Formula	Space group	System	Method	Remark	Result
Mg2Zn3In5Ga5N10O5	No. 4	-	ML-PBEsol+U	-	static dielectric constant 11.9
RbAgPtF6	No. 149	neutral Ag vacancy, at the Ag-rich extreme	ML-r²SCAN	-	formation energy 1.29 eV
KCaYSnSe4	R-3m	-	ML-r2SCAN+rVV10	-	bulk modulus 46.9 GPa
Mg3Al electrode on a-ZrO2	-	-	ML-r²SCAN	a learned potential made the glass	unrelaxed work of separation 2.02 J/m²
ZrSnS3(001)	No. 62	-	ML-r2SCAN+rVV10	-	ionization potential 5.73 eV
Fr2BaNa4SnBi4	No. 15	-	ML-r2SCAN+rVV10	-	formation energy -0.59 eV per atom
GeSe3	No. 9	-	ML-r2SCAN+rVV10	-	estimated band gap 1.42 eV
a-Hf30.2Bi7.8La2.9O24.9N34.3	-	-	ML-r²SCAN	a learned potential made the glass	static dielectric constant 26.8
Be(0001)/MgCO3(10−14)	-	-	ML-r2SCAN+rVV10 with HSE06 band edges	-	electron barrier 3.20 eV
ZnAl2Se4(100)/InAs(110) junction	-	-	ML-r2SCAN+rVV10	this method failed a lab check	work of separation 0.45 J/m²
Ba2BiSbO6(10-14)/cubic CdS(110) interface	-	-	ML-r2SCAN+rVV10 with HSE06 band edges	-	valence offset (film less substrate) 0.12 eV
CdTe	No. 186	Cr-on-Cd substitution	ML-HSE	further charges may be stable	transition level above valence band (0/-1) 1.27 eV
monolayer MoSi2N4 on Ta(111)	-	-	ML-r2SCAN+rVV10 with HSE06 band edges	this method failed a lab check	electron barrier -0.07 eV
Ta6TeSe2	No. 12	-	ML-r²SCAN	-	estimated band gap 0.00 eV
Ba2Ca7(010)	No. 9	-	an ML model of the study of adsorption in HSE06 (starting from r2SCAN's structures)	-	adsorption energy of H by HSE06 -0.82 eV
WCo metallic glass (atomic ratio W:Co = 54:46)	-	-	ML-r²SCAN	a learned potential made the glass	formation energy 0.32 eV/atom